Surrogate-model predictions

Formula	Method	Remark	Work of separation W_sep [J/m²]
film of RuB2(110) on PrPt2(110)	estimated r2SCAN+rVV10	-	3.51
P63/mmc GaS(0001) on 4H SiC(0001)B	estimated r2SCAN+rVV10	-	0.58
P6222 TaGe2(10-11) on R-3c AlF3(0001)	estimated r2SCAN+rVV10	this method failed a lab check: work of separation	0.49
film of Ta5N6(0001) on Mg4Nb2O9(0001)	estimated r2SCAN+rVV10	this method failed a lab check: work of separation	3.94
P63mc CdS(10-10) on R-3m NaHoS2(10-14)	estimated r2SCAN+rVV10	-	0.54
film of MgAg(110) on Zn(0001)	estimated r2SCAN+rVV10	-	1.51
C2/m TaTe2(20-1) on R-3m KHoS2(10-14)	estimated r2SCAN+rVV10	this method failed a lab check: work of separation	0.36
film of HfB2(10-11) on VNi3(112)	estimated r2SCAN+rVV10	-	4.79
I41md TaAs(101) on P4/mmm CoPt(101)	estimated r2SCAN+rVV10	-	3.21
Pm-3m AuZn(100) on P4/mbm Ta3B2(100)	estimated r2SCAN+rVV10	-	3.8
film of MnAs(10-10) on AlInAs2(001) [zincblende (100)]	estimated r2SCAN+rVV10	this method failed a lab check: work of separation	0.88
film of ScB2(10-11) on Mo5Si3(110)	estimated r2SCAN+rVV10	-	3.83